formula, symmetry, case, theory, remark, result
Cd4Be3Si3O12S, P-43n, N on S's site, ML-hybrid DFT (HSE06), further charges may be stable, ε(+1/0) − E_v 0.94 eV
Mg2GeO4(110) [Fd-3m]/Ba3MgNb2O9(0001) [P-3m1], -, -, ML-r2SCAN+rVV10 with HSE06 band edges, -, valence band offset ΔE_v (positive if lower in Ba3MgNb2O9) -1.04 eV